compound; functional; remark; result
Te-S-Sb-Se glass (31 at.% S, 19 at.% Sb and 8 at.% Se, balance Te); ML-r2SCAN+D3; a learned potential made the glass; estimated energy gap excluding band tails 1.0 eV
Se-Ge-Te glass (21 at.% Ge and 12 at.% Te, balance Se); ML-r2SCAN+D3; a learned potential made the glass; estimated energy gap excluding band tails 1.6 eV
amorphous Y55Al33Si12 oxide; ML-HSE06; a learned potential made the glass; estimated E_g including tail states 5.3 eV
AlTaON glass (30.9 at.% Al, 8.7 at.% Ta, 44.7 at.% O and 15.7 at.% N); ML-HSE06; a learned potential made the glass; estimated E_g including tail states 3.8 eV
amorphous Ge25As9Te59Se7; ML-r2SCAN+D3; a learned potential made the glass; estimated energy gap excluding band tails 1.0 eV
As-Ga-Ge glass (23 at.% Ga and 5 at.% Ge, balance As); ML-HSE06; a learned potential made the glass; estimated energy gap excluding band tails 1.9 eV
amorphous Ge28As15S39Te18; ML-HSE06; a learned potential made the glass; estimated energy gap excluding band tails 1.9 eV
amorphous Si11Ge9Sb4S76; ML-HSE06; a learned potential made the glass; estimated energy gap excluding band tails 3.1 eV